Q: What does ML-r²SCAN+rVV10 with HSE06 band edges give for Mo (111)/ML arsenene (remark: this method failed a lab check)?
A: The n-type barrier height is 1.10 eV.

Q: What does ML-r²SCAN+rVV10 with HSE06 band edges give for monolayer antimonene on NiSi2(111) (remark: this method failed a lab check)?
A: The n-type barrier height is 0.89 eV.

Q: What does ML-r²SCAN+rVV10 with HSE06 band edges give for monolayer GaTe on NbC(100) (remark: this method failed a lab check)?
A: The n-type barrier height is 0.30 eV.

Q: What does ML-r²SCAN+rVV10 with HSE06 band edges give for monolayer GaSe on NbS2 (remark: this method failed a lab check)?
A: The n-type barrier height is 2.46 eV.

Task: estimate the ML-r²SCAN+rVV10 with HSE06 band edges result for Ni (111)/ML WSi2N4 (remark: this method failed a lab check).
Answer: n-type barrier height 0.78 eV

Task: estimate the ML-r²SCAN+rVV10 with HSE06 band edges result for CoSi2 (111)/ML HfS2 (remark: this method failed a lab check).
Answer: n-type barrier height 0.37 eV

Task: estimate the ML-r²SCAN+rVV10 with HSE06 band edges result for Ta2Se/ML MoSSe (Se side down) (remark: this method failed a lab check).
Answer: n-type barrier height 0.41 eV

Q: What does ML-r²SCAN+rVV10 with HSE06 band edges give for monolayer PtS2 on Al(100) (remark: this method failed a lab check)?
A: The n-type barrier height is 1.09 eV.

Task: estimate the ML-r²SCAN+rVV10 with HSE06 band edges result for ZrSiS/ML SnS2 (remark: this method failed a lab check).
Answer: n-type barrier height 0.26 eV

Q: What does ML-r²SCAN+rVV10 with HSE06 band edges give for Ru (10-11)/ML GaTe (remark: this method failed a lab check)?
A: The n-type barrier height is 0.79 eV.

Task: estimate the ML-r²SCAN+rVV10 with HSE06 band edges result for RuAl (110)/ML SnSe2 (remark: this method failed a lab check).
Answer: n-type barrier height 0.35 eV

Q: What does ML-r²SCAN+rVV10 with HSE06 band edges give for monolayer arsenene on Pt(111) (remark: this method failed a lab check)?
A: The n-type barrier height is 0.91 eV.

Q: What does ML-r²SCAN+rVV10 with HSE06 band edges give for Tl (10-10)/ML BiOBr (remark: this method failed a lab check)?
A: The n-type barrier height is -0.48 eV.

Task: estimate the ML-r²SCAN+rVV10 with HSE06 band edges result for Pb (110)/ML BiOCl (remark: this method failed a lab check).
Answer: n-type barrier height -0.34 eV

Q: What does ML-r²SCAN+rVV10 with HSE06 band edges give for PtTe2/ML WSSe (S side down) (remark: this method failed a lab check)?
A: The n-type barrier height is 0.44 eV.

Q: What does ML-r²SCAN+rVV10 with HSE06 band edges give for monolayer arsenene on Pb(100) (remark: this method failed a lab check)?
A: The n-type barrier height is 0.62 eV.

Task: estimate the ML-r²SCAN+rVV10 with HSE06 band edges result for Sc (0001)/ML WSe2 (remark: this method failed a lab check).
Answer: n-type barrier height 0.69 eV

Q: What does ML-r²SCAN+rVV10 with HSE06 band edges give for Ru (10-10)/ML PtTe2 (remark: this method failed a lab check)?
A: The n-type barrier height is 1.10 eV.

Q: What does ML-r²SCAN+rVV10 with HSE06 band edges give for RuAl (110)/ML WSe2 (remark: this method failed a lab check)?
A: The n-type barrier height is 0.86 eV.

Q: What does ML-r²SCAN+rVV10 with HSE06 band edges give for monolayer MoSe2 on WSi2(110) (remark: this method failed a lab check)?
A: The n-type barrier height is 0.60 eV.

Q: What does ML-r²SCAN+rVV10 with HSE06 band edges give for TaN (100)/ML ZrSe2 (remark: this method failed a lab check)?
A: The n-type barrier height is 0.24 eV.

Task: estimate the ML-r²SCAN+rVV10 with HSE06 band edges result for Os (10-10)/ML HfS2 (remark: this method failed a lab check).
Answer: n-type barrier height 0.56 eV

Task: estimate the ML-r²SCAN+rVV10 with HSE06 band edges result for monolayer WSe2 on NbSe2 (remark: this method failed a lab check).
Answer: n-type barrier height 1.85 eV